Machine-learning estimates for materials that may not exist (not first-principles results).

[ML-r²SCAN+rVV10 with HSE06 band edges] orthorhombic MgZnO₂ (Pmn2₁, No. 31), vacant Mg site, at the allowed chemical potentials that minimize its formation energy (remark: further charges may be stable): formation energy with the Fermi level at midgap = 3.5 eV
[ML-r²SCAN+rVV10] Pt(111)–KMgF₃(110) (cubic perovskite structure) interface (remark: this method failed a lab check): work of separation (WoS) = 0.5 J m-2
[ML-r²SCAN+rVV10] Imm2 Cu2SnTe3(101) on P63/mmc Er(0001) (remark: this method failed a lab check): work of interfacial separation = 2.6 J m-2
[ML-r²SCAN with hybrid band edges] amorphous Sr0.8P0.2O1.11N0.12 on Si (remark: a learned potential made the glass; this method failed a lab check): conduction band offset (CBO, Sr₀.₈P₀.₂O₁.₁₁N₀.₁₂ relative to Si) = 1.3 eV
[ML-RPBE] cubic LiRh₂Sr (Fm-3m, No. 225), (111) facet: ΔE_O (RPBE) = -0.8 eV
[ML-r2SCAN meta-GGA] tetragonal Na₄Li₂Hf₂ZrO₉ (P4₂/nnm, No. 134): modulus of rigidity = 64 GPa
[ML-RPBE] orthorhombic BaCa₂Au (Cmcm, No. 63), (111) facet: ΔE_N (RPBE) = -1.0 eV
[ML-RPBE] orthorhombic In₂Pb₅Mg₃ (Cmmm, No. 65), (010) facet: ΔE_H (RPBE) = 0.5 eV
[ML-r²SCAN+rVV10] K5Nb2S4Cl9 (Immm): effective hole mass = 2.7 m_e
[ML-r2SCAN meta-GGA] K2Ba2Rh2Au2CN (P4/mmm), Ba and N on each other's sites, charge: 0: swap energy ΔE_swap for two nearby atoms = 5.2 eV
[ML-r²SCAN+rVV10] monolayer arsenene on TiSe2: ideal work of separation (unrelaxed) = 0.3 J m-2
[ML-r²SCAN with hybrid band edges] SiGe channel with an amorphous Si₀.₈Ba₀.₂O₁.₈ dielectric (remark: a learned potential made the glass; this method failed a lab check): conduction band offset (CBO, Si₀.₈Ba₀.₂O₁.₈ relative to SiGe) = 2.9 eV
[ML-r²SCAN with HSE06's shift] amorphous aluminum silicon hafnium oxynitride (Si/(Al+Si+Hf) = 0.32, Hf/(Al+Si+Hf) = 0.26, N/(N+O) = 0.86) (remark: a learned potential made the glass; this method failed a lab check): predicted band gap energy by the Tauc method = 3.7 eV
[ML-r²SCAN, with HSE06's ε∞] tetragonal Gd₂Be₃Te₂O₁₂ (I4₁/acd, No. 142): εs = 11
[ML-HSE06 hybrid DFT] AgPdRhF6 (P42nm): predicted bandgap = 2.1 eV
[ML-r2SCAN meta-GGA] tetragonal KRbNa₂ThO₄ (I4mm, No. 107): incompressibility = 49 GPa
[ML-DFT-LDA] Ca4La4Pd (Fm-3m), (111) surface: surface energy per unit area = 0.7 J m-2
[ML-r2SCAN meta-GGA] Zn(NH2)F (I4mm) (remark: without LO-TO splitting): highest-frequency Γ mode without LO–TO splitting = 3606 cm-1
[ML-r2SCAN meta-GGA] Ti3CdC (Pm-3m), (110) surface: surface energy per unit area = 2.5 J m-2
[ML-HSE06 hybrid DFT] monoclinic NaUICl₄ (C2/m, No. 12): predicted bandgap = 3.0 eV
[ML-r2SCAN meta-GGA] tetragonal La₂Pd₂Cd (P4/mbm, No. 127): incompressibility = 72 GPa
[ML-r2SCAN meta-GGA] monoclinic Mn₃Cr₂Ir₁₅ (Cm, No. 8) (remark: without LO-TO splitting): highest-frequency Γ mode without LO–TO splitting = 252 cm-1
[ML-r²SCAN with HSE06 band edges] β-Ga₂O₃(-201) with an Ir₂Si overlayer (remark: this method failed a lab check): n-type Schottky barrier = 0.1 eV
[ML-r²SCAN+rVV10] Si₂N₂O(010) [Cmc2₁]/ZnTiO₃(0001) [R-3] (remark: this method failed a lab check): work of interfacial separation = 2.0 J m-2
[ML-r²SCAN+rVV10] amorphous Ti₀.₈₂Al₀.₁₁Ga₀.₀₇O₁.₉₁ (remark: a learned potential made the glass): formation energy relative to the pure elements = -3.2 eV atom⁻¹
[ML-HSE06 hybrid DFT] Si2O3 (P21/c), (10-1) surface, from the bulk band edges: ionisation energy = 7.2 eV
[ML-r2SCAN meta-GGA] Tm2MgSe4 (Fd-3m), (110) surface: surface energy per unit area = 0.8 J m-2
[ML-r²SCAN+rVV10] Na2Sr7O8 (R-3m): ΔEf = -2.8 eV atom⁻¹
[ML-HSE06 hybrid DFT] triclinic LaY₃O₆ (P-1, No. 2) (remark: without LO-TO splitting): highest-frequency Γ mode without LO–TO splitting = 605 cm-1
[ML-r²SCAN+rVV10] Al(111)–Bi₂O₃(010) (bismite structure) interface (remark: this method failed a lab check): work of separation (WoS) = 1.0 J m-2
[ML-HSE06 hybrid DFT] monoclinic NbV₂MoO₁₀ (C2, No. 5): high-frequency dielectric constant ε∞ = 4.7
[ML-r²SCAN+U] monoclinic Hf₂TiO₅ (P2₁/c, No. 14), (102) facet, from the bulk band edges: ionisation energy = 3.5 eV